# Values estimated by a neural network for known or invented materials (not first-principles results)

At the ML-r²SCAN level, Zr₂In [I4/mmm] (remark: without LO-TO splitting) shows a highest zone-center phonon frequency of 193 cm⁻¹.
At the ML-r²SCAN level, La₂CaPtO₆ [R3̄] (remark: without LO-TO splitting) shows a highest zone-center phonon frequency of 661 cm⁻¹.
At the ML-r²SCAN level, RaNi2S4 [P21/m] (remark: without LO-TO splitting) shows a highest zone-center phonon frequency of 455 cm⁻¹.
According to ML-r²SCAN+rVV10, Sr₃SnSe₄ [Pmn2₁] (remark: without LO-TO splitting) has a highest zone-center phonon frequency of 165 cm⁻¹.